Output of a DFT surrogate for real and hypothetical materials.

Calculations on rhombohedral SSeTeY₂ (R-3m) with ML-HSE06 + SOC yield an electron effective mass of 0.7 electron masses.

With ML-r²SCAN+rVV10, we obtain for orthorhombic GeMgS₄Sn (Fdd2) an electron effective mass of 0.8 electron masses.

With ML-r²SCAN, we obtain for RbAs4Cl13 (Pm-3m) an electron effective mass of 0.7 electron masses.

With ML-r²SCAN+rVV10, we obtain for orthorhombic Br₂Cl₂K₂NaRb (Imm2) an electron effective mass of 0.4 electron masses.

With ML-r²SCAN, we obtain for orthorhombic Ge₂MgN₆Sr₄ (Fddd) an electron effective mass of 0.3 electron masses.

With ML-r²SCAN+rVV10, we obtain for RbNaP2Pt2S8 (P21) an electron effective mass of 1.0 electron masses.

Calculations on monoclinic potassium lanthanum cerium selenide K₃LaCe₂Se₆ (C2/m) with ML-r²SCAN+rVV10 yield an electron effective mass of 18 electron masses.

Calculations on Nb7Cu7W8O45 (P21/c) with ML-r²SCAN+U yield an electron effective mass of 4 electron masses.

Calculations on GaNb2F11 (Ibam) with ML-r²SCAN, without spin-orbit coupling, over all directions yield an electron effective mass of 4 electron masses.

Calculations on K2Tm9Nb6Zn6O34 (P-1) with ML-r²SCAN yield an electron effective mass of 5 electron masses.

Calculations on CuC10O2N2H8S2 (P-1) with ML-r²SCAN+rVV10 yield an electron effective mass of 16 electron masses.

Calculations on monoclinic C₁₂H₁₀O₂ (P2₁/c) with ML-r²SCAN+rVV10 yield an electron effective mass of 4 electron masses.